{"formula": "F3Ta2Ga6(1 1 0) surface", "sg": "Pmmn", "xc": "ML-r2SCAN", "surface energy [J m-2]": 0.60}
{"formula": "In3BiTe6", "sg": "P2_1/m", "case": "neutral In vacancy (V_In), In-rich", "xc": "ML-r2SCAN+rVV10", "formation energy E_f [eV]": 1.20}
{"formula": "Bi3Fe6Mn2PaO20", "sg": "C2", "xc": "ML-r2SCAN+U and HSE06", "ε∞": 6.05}
{"formula": "YTlSe2", "sg": "R-3m", "xc": "ML-r2SCAN and r2SCAN+rVV10", "static relative permittivity": 20.5}
{"formula": "Ir(111)/Ti2N(101) interface", "xc": "ML-r2SCAN+rVV10", "remark": "this method failed a lab check", "W_sep [J m-2]": 4.34}
{"formula": "amorphous SiO2–HfO2 dielectric stack incorporating a layer of Ag–Zr–O with cation fractions of 75% Ag and 25% Zr", "xc": "ML-r2SCAN", "remark": "a learned potential made the glass; this method failed a lab check; the HfO2 is largely crystalline", "threshold voltage shift [V]": -0.843}
{"formula": "a-Zr25.8Al7.1Ba2.5O64.7", "xc": "ML-r2SCAN+rVV10", "remark": "a learned potential made the glass", "formation energy relative to the pure elements [eV/atom]": -3.57}
{"formula": "Al4Mn2Sc", "sg": "Immm", "xc": "ML-r2SCAN", "predicted energy band gap [eV]": 0.00}
{"formula": "InGaSb (31.25% In)–AlGaSb (56.25% Al) heterointerface, (001) orientation, at the in-plane lattice constant of InAs", "xc": "ML-HSE06+SOC", "remark": "this method failed a lab check", "conduction band offset Ec(Al0.5625Ga0.4375Sb) − Ec(In0.3125Ga0.6875Sb) [eV]": 0.51}
{"formula": "Ra3Si2Hg3Ir16", "sg": "Pm-3m", "xc": "ML-r2SCAN+rVV10", "predicted energy band gap [eV]": 0.00}
{"formula": "AlMg2CuTe4", "sg": "I-4", "case": "Cu interstitial migration, ion charge: 2, path: the easiest", "xc": "ML-HSE06 on a learned potential's paths", "barrier height for migration [eV]": 0.25}
{"formula": "β-Al0.25In0.25Ga1.5O3–β-Al0.5In0.5GaO3 heterointerface, (−201) orientation, at the in-plane lattice constant of β-In0.25Ga1.75O3", "xc": "an ML model of a dielectric-dependent hybrid+SOC", "remark": "this method failed a lab check", "valence band offset Ev(β-Al0.25In0.25Ga1.5O3) − Ev(β-Al0.5In0.5GaO3) [eV]": -0.24}
{"formula": "Y2IrAu3Ga4", "sg": "P-4m2", "xc": "ML-revTPSS", "predicted energy band gap [eV]": 0.00}
{"formula": "RuTa3Hf", "sg": "C2/m", "xc": "ML-r2SCAN", "formation energy per atom [eV/atom]": -0.24}
{"formula": "Mn3Co on amorphous Al2O3 with 2 O/nm² between them", "xc": "ML-r2SCAN", "remark": "a learned potential made the glass", "ideal work of separation with unrelaxed surfaces [J m-2]": 2.05}
{"formula": "V2MgLiSb2HO10", "sg": "P-1", "xc": "ML-r2SCAN+U", "formation energy per atom [eV/atom]": -2.12}
{"formula": "COSF2", "sg": "P21/c", "xc": "ML-r2SCAN+rVV10", "effective mass of holes [mₑ]": 7.0}
{"formula": "Sc4SiO8", "sg": "C2/m", "case": "Si self-interstitial (Si_i)", "xc": "ML-r2SCAN with HSE06 band edges", "remark": "further charges may be stable", "acceptor ionization energy (0/−1) [eV]": 4.59}
{"formula": "SrZn2Se2O6Cl2(1 0 1) surface", "sg": "P2_1", "case": "from the bulk band edges", "xc": "ML-r2SCAN", "E_vac − E_VBM [eV]": 7.31}
{"formula": "Ga2InCa9As9", "sg": "P3m1", "xc": "ML-r2SCAN+rVV10", "average electron effective mass [mₑ]": 0.222}
{"formula": "film of PrNbO4(22-1) on Sm2O2S(0001)", "xc": "ML-r2SCAN+rVV10 with HSE06 band edges", "remark": "4f levels left out", "valence band offset Ev(PrNbO4) − Ev(Sm2O2S) [eV]": -1.29}
{"formula": "monolayer MoSi2N4 on Pt3Sn(111)", "xc": "ML-r2SCAN+rVV10", "work of separation without relaxation [J m-2]": 0.47}
{"formula": "SrLaZr3Os2SnS", "sg": "I4/mmm", "case": "(001) surface", "xc": "ML-r2SCAN", "surface energy [J m-2]": 0.42}
{"formula": "Sn2Ge2O7", "sg": "P-1", "xc": "ML-HSE06", "predicted energy band gap [eV]": 3.16}